Neural-network predictions for materials that may not exist (not calculations):

ML-r2SCAN+rVV10 gives cubic YSb in Fm-3m, #225 a ħω_p of 2.2 eV.